Task: estimate the ML-r2SCAN+rVV10 result for the (31-1) surface of Ag3YS4 in C2/m.
Answer: specific surface energy 0.56 J/m²

Task: estimate the ML-r2SCAN+rVV10 result for a (100)-oriented tetragonal InFr$_5$Te$_4$ surface in P$\bar{4}$2m.
Answer: specific surface energy 0.22 J/m²

Task: estimate the ML model of the study of adsorption in HSE06+D4 (starting from r2SCAN+rVV10's structures) result for a (010)-oriented monoclinic SnZnLi$_2$Te$_3$S surface in Cm.
Answer: carbon adsorption energy E$_{ads}$ at the HSE06-D4 level 4.70 eV

Q: What does ML-HSE give for a (401)-oriented monoclinic DyO$_2$H surface in P2$_1$/m (from the bulk band edges) (remark: 4f levels left out)?
A: The ionization potential is 6.36 eV.

Q: What does ML-r²SCAN give for cubic Pt$_3$Ca in Pm$\bar{3}$m?
A: The shear modulus G is 63 GPa.

Task: estimate the ML-r2SCAN+rVV10 result for ML Bi$_2$Se$_3$ in contact with Mo(110).
Answer: unrelaxed work of separation W$_{sep}$ 4.78 J/m²

Q: What does ML-r²SCAN give for Er2Al6AsN7 in Cm (at 300 K)?
A: The κ$_{lat}$ without phonon-isotope scattering is 18.9 W m⁻¹ K⁻¹.

Q: What does ML-r²SCAN give for Ti9Al2Ge8 in C2/m?
A: The intrinsic resistivity at 300 K is 68 μΩ cm.